Estimates, from a fitted model

# ML-estimated band gap [eV]; ML-estimated Young's modulus [GPa]
GeH6S4C6N2, 2.88, 14.8
K0.5Na0.5HF2 (space group I4/mcm), 10.17, 32.7
NiSnIBr3, 1.97, 23.8
ZnIn2H2BrN3, 2.43, 64
NaInS1.62Se0.38 (space group R-3m), 2.83, 69
Al0.4In0.6N (space group P63mc), 2.32, 200
CsFeI3, 2.38, 16.2
Sm3GaS6, 2.65, 84
Mg1.5Zn3.5CoO6, 3.37, 134
MgCu2SeS4, 1.83, 62
Ca2FeSbO6, 2.28, 214
CsSr4Bi5Se12, 0.85, 51
N6OSm4, 1.72, 188
Cd0.5Tl2.25Ag0.24Na0.01Te4, 0.49, 29.2
CdSnAg2S4, 1.82, 41.3
K2Fe3CuS6, 0.74, 33.3
HoTaTe4, 0.32, 49.2
In(CuS)3, 1.20, 60
LiMnTaO4 (space group P4322), 3.17, 146
Cs2SnGeI6, 1.35, 18.7
EuCdBSe4, 1.79, 46.6
Zn0.21Cd0.79Te, 1.61, 42.1
Ho3Si2I3O7 (space group P21), 4.79, 71
PbLaO2Cl, 3.57, 67